{"compound": "AlAs0.5625P0.4375/Al0.6875Ga0.3125As heterojunction, (001) orientation, at the in-plane lattice constant of GaAs", "method": "ML-HSE06 with spin–orbit coupling", "remark": "this method failed a lab check", "valence band offset (AlAs0.5625P0.4375 relative to Al0.6875Ga0.3125As) [eV]": -0.34}
{"compound": "In0.1875Al0.75Ga0.0625As0.1875P0.8125/MgSe heterojunction, (110) orientation, at the in-plane lattice constant of ZnSe0.75Te0.25", "method": "ML-HSE06 with spin–orbit coupling", "remark": "this method failed a lab check", "valence band offset (In0.1875Al0.75Ga0.0625As0.1875P0.8125 relative to MgSe) [eV]": 1.31}
{"compound": "In0.875Al0.125As0.8125Sb0.1875/InAs0.0625P0.9375 heterojunction, (001) orientation, at the in-plane lattice constant of In0.375Al0.625Sb", "method": "ML-HSE06 with spin–orbit coupling", "remark": "this method failed a lab check", "valence band offset (In0.875Al0.125As0.8125Sb0.1875 relative to InAs0.0625P0.9375) [eV]": 0.23}
{"compound": "Si0.34375Ge0.65625/AlAs0.4375P0.5Sb0.0625 heterojunction, (110) orientation, at the in-plane lattice constant of Ge", "method": "ML-HSE06 with spin–orbit coupling", "remark": "this method failed a lab check", "valence band offset (Si0.34375Ge0.65625 relative to AlAs0.4375P0.5Sb0.0625) [eV]": 0.97}
{"compound": "Si0.90625Ge0.09375/Si0.59375Ge0.40625 heterojunction, (001) orientation, at the in-plane lattice constant of Ge", "method": "ML-HSE06 with spin–orbit coupling", "remark": "this method failed a lab check", "valence band offset (Si0.90625Ge0.09375 relative to Si0.59375Ge0.40625) [eV]": -0.14}
{"compound": "In0.625Al0.375P/In0.125Al0.625Ga0.25As on GaAs(001)", "method": "ML-HSE06 with spin–orbit coupling", "remark": "this method failed a lab check", "valence band offset (In0.625Al0.375P relative to In0.125Al0.625Ga0.25As) [eV]": -0.34}
{"compound": "Si0.625Ge0.375/AlAs0.875P0.125 heterojunction, (001) orientation, at the in-plane lattice constant of GaAs", "method": "ML-HSE06 with spin–orbit coupling", "remark": "this method failed a lab check", "valence band offset (Si0.625Ge0.375 relative to AlAs0.875P0.125) [eV]": 0.78}
{"compound": "In0.125Al0.875As/GaAs heterojunction, (001) orientation, at the in-plane lattice constant of GaP", "method": "ML-HSE06 with spin–orbit coupling", "remark": "this method failed a lab check", "valence band offset (In0.125Al0.875As relative to GaAs) [eV]": -0.45}
{"compound": "Ge/ZnS0.25Se0.75 on Ge(001)", "method": "ML-HSE06 with spin–orbit coupling", "remark": "this method failed a lab check", "valence band offset (Ge relative to ZnS0.25Se0.75) [eV]": 1.52}
{"compound": "In0.8125Ga0.1875As/Zn0.75Cd0.25Se heterojunction, (001) orientation, at the in-plane lattice constant of In0.125Al0.875As", "method": "ML-HSE06 with spin–orbit coupling", "remark": "this method failed a lab check", "valence band offset (In0.8125Ga0.1875As relative to Zn0.75Cd0.25Se) [eV]": 1.05}
{"compound": "Zn0.1875Cd0.3125Mg0.5S/Al0.4375Ga0.5625As0.75P0.25 heterojunction, (001) orientation, at the in-plane lattice constant of GaAs", "method": "ML-HSE06 with spin–orbit coupling", "remark": "this method failed a lab check", "valence band offset (Zn0.1875Cd0.3125Mg0.5S relative to Al0.4375Ga0.5625As0.75P0.25) [eV]": -1.73}
{"compound": "GaAs0.6875P0.3125/In0.25Al0.75P heterojunction, (001) orientation, at the in-plane lattice constant of AlAs", "method": "ML-HSE06 with spin–orbit coupling", "remark": "this method failed a lab check", "valence band offset (GaAs0.6875P0.3125 relative to In0.25Al0.75P) [eV]": 0.74}
{"compound": "AlAs0.1875P0.8125/AlAs0.8125P0.1875 heterojunction, (001) orientation, at the in-plane lattice constant of InP", "method": "ML-HSE06 with spin–orbit coupling", "remark": "this method failed a lab check", "valence band offset (AlAs0.1875P0.8125 relative to AlAs0.8125P0.1875) [eV]": -0.13}
{"compound": "Ge0.875Sn0.125/Si0.90625Ge0.09375 heterojunction, (001) orientation, at the in-plane lattice constant of Si0.75Ge0.25", "method": "ML-HSE06 with spin–orbit coupling", "remark": "this method failed a lab check", "valence band offset (Ge0.875Sn0.125 relative to Si0.90625Ge0.09375) [eV]": 1.14}
{"compound": "In0.6875Al0.25Ga0.0625As/AlAs0.5Sb0.5 heterojunction, (001) orientation, at the in-plane lattice constant of InAs", "method": "ML-HSE06 with spin–orbit coupling", "remark": "this method failed a lab check", "valence band offset (In0.6875Al0.25Ga0.0625As relative to AlAs0.5Sb0.5) [eV]": -0.05}
{"compound": "In0.125Ga0.875As/In0.25Ga0.75As0.3125P0.6875 on In0.125Al0.875As(001)", "method": "ML-HSE06 with spin–orbit coupling", "remark": "this method failed a lab check", "valence band offset (In0.125Ga0.875As relative to In0.25Ga0.75As0.3125P0.6875) [eV]": 0.22}
{"compound": "Ge/In0.1875Al0.8125As0.4375P0.5625 heterojunction, (001) orientation, at the in-plane lattice constant of GaAs", "method": "ML-HSE06 with spin–orbit coupling", "remark": "this method failed a lab check", "valence band offset (Ge relative to In0.1875Al0.8125As0.4375P0.5625) [eV]": 1.30}
{"compound": "Zn0.375Cd0.625S0.1875Se0.8125/In0.8125Al0.1875As on ZnTe(001)", "method": "ML-HSE06 with spin–orbit coupling", "remark": "this method failed a lab check", "valence band offset (Zn0.375Cd0.625S0.1875Se0.8125 relative to In0.8125Al0.1875As) [eV]": -0.71}
{"compound": "In0.75Ga0.25As0.5625P0.4375/In0.1875Al0.75Ga0.0625As0.8125Sb0.1875 on In0.75Ga0.25P(001)", "method": "ML-HSE06 with spin–orbit coupling", "remark": "this method failed a lab check", "valence band offset (In0.75Ga0.25As0.5625P0.4375 relative to In0.1875Al0.75Ga0.0625As0.8125Sb0.1875) [eV]": 0.01}
{"compound": "In0.9375Al0.0625P/Al0.625Ga0.375As0.625Sb0.375 heterojunction, (001) orientation, at the in-plane lattice constant of In0.875Al0.125As", "method": "ML-HSE06 with spin–orbit coupling", "remark": "this method failed a lab check", "valence band offset (In0.9375Al0.0625P relative to Al0.625Ga0.375As0.625Sb0.375) [eV]": -0.47}
{"compound": "Al0.3125Ga0.6875Sb/Hg0.1875Zn0.8125Te heterojunction, (001) orientation, at the in-plane lattice constant of GaSb", "method": "ML-HSE06 with spin–orbit coupling", "remark": "this method failed a lab check", "valence band offset (Al0.3125Ga0.6875Sb relative to Hg0.1875Zn0.8125Te) [eV]": 0.43}
{"compound": "Ge0.875Sn0.125/In0.25Al0.1875Ga0.5625As heterojunction, (001) orientation, at the in-plane lattice constant of GaAs", "method": "ML-HSE06 with spin–orbit coupling", "remark": "this method failed a lab check", "valence band offset (Ge0.875Sn0.125 relative to In0.25Al0.1875Ga0.5625As) [eV]": 0.83}
{"compound": "Al0.9375Ga0.0625N/In0.3125Al0.6875N heterojunction, (0001) orientation, at the in-plane lattice constant of GaN", "method": "ML-HSE06 with spin–orbit coupling", "remark": "this method failed a lab check", "valence band offset (Al0.9375Ga0.0625N relative to In0.3125Al0.6875N) [eV]": -0.50}
{"compound": "In0.75Al0.1875Ga0.0625As/In0.8125Ga0.1875As0.1875P0.8125 heterojunction, (001) orientation, at the in-plane lattice constant of In0.9375Al0.0625As", "method": "ML-HSE06 with spin–orbit coupling", "remark": "this method failed a lab check", "valence band offset (In0.75Al0.1875Ga0.0625As relative to In0.8125Ga0.1875As0.1875P0.8125) [eV]": 0.08}
{"compound": "Al0.9375Ga0.0625As/GaAs0.8125Sb0.1875 heterojunction, (001) orientation, at the in-plane lattice constant of In0.25Al0.75As", "method": "ML-HSE06 with spin–orbit coupling", "remark": "this method failed a lab check", "valence band offset (Al0.9375Ga0.0625As relative to GaAs0.8125Sb0.1875) [eV]": -0.71}
{"compound": "Zn0.25Cd0.75Se/In0.5625Al0.4375As heterojunction, (001) orientation, at the in-plane lattice constant of GaAs0.9375P0.0625", "method": "ML-HSE06 with spin–orbit coupling", "remark": "this method failed a lab check", "valence band offset (Zn0.25Cd0.75Se relative to In0.5625Al0.4375As) [eV]": -0.64}
{"compound": "Hg0.5Mg0.5Te/Hg0.375Cd0.625S0.3125Te0.6875 on CdTe(110)", "method": "ML-HSE06 with spin–orbit coupling", "remark": "this method failed a lab check", "valence band offset (Hg0.5Mg0.5Te relative to Hg0.375Cd0.625S0.3125Te0.6875) [eV]": -0.14}
{"compound": "In0.875Ga0.125P0.6875Sb0.3125/Al0.875Ga0.125Sb heterojunction, (001) orientation, at the in-plane lattice constant of In0.625Al0.375As", "method": "ML-HSE06 with spin–orbit coupling", "remark": "this method failed a lab check", "valence band offset (In0.875Ga0.125P0.6875Sb0.3125 relative to Al0.875Ga0.125Sb) [eV]": -0.23}
{"compound": "GaAs0.0625Sb0.9375/AlAs0.25Sb0.75 heterojunction, (001) orientation, at the in-plane lattice constant of GaAs", "method": "ML-HSE06 with spin–orbit coupling", "remark": "this method failed a lab check", "valence band offset (GaAs0.0625Sb0.9375 relative to AlAs0.25Sb0.75) [eV]": 0.64}
{"compound": "ZnSe/CdS0.4375Se0.5625 on ZnSe(001)", "method": "ML-HSE06 with spin–orbit coupling", "remark": "this method failed a lab check", "valence band offset (ZnSe relative to CdS0.4375Se0.5625) [eV]": 0.04}
{"compound": "In0.125Ga0.875As0.1875Sb0.8125/Ga0.0625Al0.9375As0.8125Sb0.1875 on InP(001)", "method": "ML-HSE06 with spin–orbit coupling", "remark": "this method failed a lab check", "valence band offset (In0.125Ga0.875As0.1875Sb0.8125 relative to Ga0.0625Al0.9375As0.8125Sb0.1875) [eV]": 0.97}
{"compound": "In0.9375Ga0.0625As0.5P0.5/GaAs on Ge(110)", "method": "ML-HSE06 with spin–orbit coupling", "remark": "this method failed a lab check", "valence band offset (In0.9375Ga0.0625As0.5P0.5 relative to GaAs) [eV]": 0.12}